However they are worded, all statements below give machine-learned estimates of the named method's results, not calculations or measurements. Some random noise has been added.

As for W at an interstitial site at the buried interface of FeCo₂Si (Heusler type)-covered Si(110) (remark: an idealized interface), the bulk-to-interface segregation energy with surrogate r2SCAN meta-GGA comes out at about -3.1 eV.
With surrogate r2SCAN meta-GGA, the bulk-to-interface transfer energy (dopant energy at the best interface site minus that in the semiconductor) for the S interstitial at the Si(111) face beneath a layer of VIr (remark: an idealized interface) is -2.8 eV.
For Te on a host lattice site at an interface site in the ScGe/Ge(111) stack (remark: an idealized interface), surrogate r2SCAN meta-GGA gives the segregation energy per atom (most stable interface position minus a position inside the semiconductor) as about -1.8 eV.
In surrogate r2SCAN meta-GGA, the segregation energy associated with Al at an interstitial site where ErBi meets Si(110) (remark: an idealized interface) is -2.8 eV.
Turning to a single Be atom replacing Si at the interface of SiGe(100) with an overlayer of Hf₀.₉Si₀.₁O₁.₄₅N₀.₃₆ (remark: an idealized interface; a learned potential made the glass), the surrogate r2SCAN meta-GGA interface segregation energy (referenced to the dopant inside the semiconductor, negative if the best interface site attracts it) amounts to about -1.5 eV.
The minimum segregation energy (interface minus semiconductor interior, at the most favourable site) for an interstitial B atom at the SiGe(110) face beneath a layer of Hf₅Si₃ (remark: an idealized interface), according to surrogate r2SCAN meta-GGA, is -3.45 eV.
According to surrogate r2SCAN meta-GGA, the segregation energy (negative when the best interface site is more stable than a site inside the semiconductor) for HfO₂ on Ge(100) with a substitutional Si atom at the interface (remark: an idealized interface; a learned potential made the glass) equals about -1.48 eV.
For one N atom in an interstitial position at the Ge(110) face beneath a layer of Hf₃Ge₂ (U3Si2 type) (remark: an idealized interface), we find the surrogate r2SCAN meta-GGA solute segregation energy (energy with the dopant at its preferred interface site less that with it in the semiconductor) to be about -4.52 eV.
Turning to TaNi₃ on Si(100) with Sn substituting for Si at the interface (remark: an idealized interface), the surrogate r2SCAN meta-GGA energy of segregation (dopant at the optimal interface site minus dopant in the semiconductor) amounts to about -0.33 eV.
Checked the surrogate r2SCAN meta-GGA interfacial dopant segregation energy for an interstitial Ta atom in the interfacial region of TiOs (relaxed from COD 1537945)/Si(111) (remark: an idealized interface) and got -2.9 eV.
In the surrogate r2SCAN meta-GGA description of one N atom in place of a host Si atom at the Si(111) face beneath a layer of Pt (remark: an idealized interface), the interface segregation energy (referenced to the dopant inside the semiconductor, negative if the best interface site attracts it) is -2.2 eV.
Surrogate r2SCAN meta-GGA solute segregation energy (energy with the dopant at its preferred interface site less that with it in the semiconductor) for an interstitial Al atom placed at the Sc₃Si₅ (AlB2 type with ordered vacancies)-on-Si(100) interface (remark: an idealized interface): about -1.0 eV.
This section concerns a single Cl interstitial sitting between the Bi film and the Si(100) surface (remark: an idealized interface), whose dopant segregation energy in surrogate r2SCAN meta-GGA is -4.9 eV.
